Machine-learning estimates, not calculations

| formula | theory | remark | result |
|---|---|---|---|
| film of cubic BaMoO3(110) on hexagonal MgB2(10-10) | ML-estimated r²SCAN+rVV10 | - | interface separation energy 2.2 J/m² |
| Pnma Cr3C2(100) on I-42d ZnGeAs2(100) | ML-estimated r²SCAN+rVV10 | this method failed a lab check: work of separation | interface separation energy 2.9 J/m² |
| P63/mcm Zr5Al3C(0001) on Fd-3m MgCu2(111) | ML-estimated r²SCAN+rVV10 | - | interface separation energy 3.5 J/m² |
| I4/mmm TiGa3(112) on P-6m2 WC(10-10) | ML-estimated r²SCAN+rVV10 | - | interface separation energy 3.1 J/m² |
| film of cubic Ca(110) on fcc Cu(110) | ML-estimated r²SCAN+rVV10 | - | interface separation energy 2.3 J/m² |
| film of tetragonal NbTe4(100) on monoclinic Ba3P14(010) | ML-estimated r²SCAN+rVV10 | this method failed a lab check: work of separation | interface separation energy 0.3 J/m² |
| film of hexagonal AuSn(0001) on hexagonal MoN(11-20) | ML-estimated r²SCAN+rVV10 | - | interface separation energy 2.2 J/m² |
| film of tetragonal CuInSe2(110) on rhombohedral NaInSe2(11-20) | ML-estimated r²SCAN+rVV10 | - | interface separation energy 0.8 J/m² |
| film of tetragonal Ca4Sb2O(001) on trirutile ZnSb2O6(100) | ML-estimated r²SCAN+rVV10 | - | interface separation energy 1.3 J/m² |
| film of fcc Pt(110) on rutile RuO2(100) | ML-estimated r²SCAN+rVV10 | - | interface separation energy 2.2 J/m² |
| Cr(110) on TeO2(101) (paratellurite structure) | ML-estimated r²SCAN+rVV10 | this method failed a lab check: a work of adhesion's change between two substrates | work of interfacial separation per unit area 3.5 J/m² |
| film of monoclinic CuAl(11-2) on L12 Ni3Si(110) | ML-estimated r²SCAN+rVV10 | - | interface separation energy 4.5 J/m² |
| film of hexagonal MoN(10-10) on cubic Mg3NF3(100) | ML-estimated r²SCAN+rVV10 | this method failed a lab check: work of separation | interface separation energy 1.8 J/m² |
| Pnma TiSi(110) on F-43m BeSe(110) | ML-estimated r²SCAN+rVV10 | this method failed a lab check: work of separation | interface separation energy 1 J/m² |
| film of tetragonal Ni2B(110) on hexagonal Zr(10-10) | ML-estimated r²SCAN+rVV10 | - | interface separation energy 4.6 J/m² |
| film of MAX-phase Ti2AlN(0001) on cubic LaH2(111) | ML-estimated r²SCAN+rVV10 | - | interface separation energy 2.2 J/m² |
| film of cubic V3Ge(110) on orthorhombic LaInO3(100) | ML-estimated r²SCAN+rVV10 | this method failed a lab check: work of separation | interface separation energy 3.1 J/m² |
| film of ε-Cu15Si4(110) on cubic Sc2O3(110) | ML-estimated r²SCAN+rVV10 | this method failed a lab check: work of separation | interface separation energy 1.6 J/m² |
| Ir(001)/diamond-structured C(001) stack | ML-estimated r²SCAN+rVV10 | this method failed its lab check | work of interfacial separation per unit area 4.1 J/m² |
| Ce(111)/Mo-ended Mo3Si(001) stack | ML-estimated r²SCAN+rVV10 | this method has passed no lab check, and failed one on pairs that react | work of interfacial separation per unit area 3.4 J/m² |
| Fm-3m RbH(110) on I-42m Cu2CdSiTe4(001) | ML-estimated r²SCAN+rVV10 | - | interface separation energy 0.9 J/m² |
| film of rhombohedral Ni3S2(10-11) on rhombohedral RbNdS2(10-11) | ML-estimated r²SCAN+rVV10 | this method failed a lab check: work of separation | interface separation energy 0.5 J/m² |
| film of cubic GaAs(100) on fluorite CaF2(110) | ML-estimated r²SCAN+rVV10 | - | interface separation energy 0.6 J/m² |
| film of body-centered tetragonal In(101) on rock-salt TbAs(100) | ML-estimated r²SCAN+rVV10 | - | interface separation energy 0.8 J/m² |
| film of TaN(11-20) [P-62m] on CrB-type NiB(110) | ML-estimated r²SCAN+rVV10 | - | interface separation energy 2.4 J/m² |
| Im-3m W(110) on P-3m1 MgCl2(0001) | ML-estimated r²SCAN+rVV10 | this method failed a lab check: work of separation | interface separation energy 0.2 J/m² |
| Re(0001)/Li2SiO3(100) stack | ML-estimated r²SCAN+rVV10 | this method failed a lab check: a work of adhesion's change between two substrates | work of interfacial separation per unit area 0.5 J/m² |
| film of monoclinic Ga2Se3(010) on cubic BP(110) | ML-estimated r²SCAN+rVV10 | - | interface separation energy 0.9 J/m² |
| Au(111)/NbC(001) stack | ML-estimated r²SCAN+rVV10 | this method has passed no lab check, and failed one on pairs that react | work of interfacial separation per unit area 1.7 J/m² |
| film of orthorhombic ScGe(010) on rock-salt TbAs(100) | ML-estimated r²SCAN+rVV10 | - | interface separation energy 1.3 J/m² |
| Nb(110)/HfSi(111) stack | ML-estimated r²SCAN+rVV10 | this method has passed no lab check, and failed one on pairs that react | work of interfacial separation per unit area 3.6 J/m² |
| film of WC-type ZrTe(10-10) on cubic YbHg(110) | ML-estimated r²SCAN+rVV10 | - | interface separation energy 1.3 J/m² |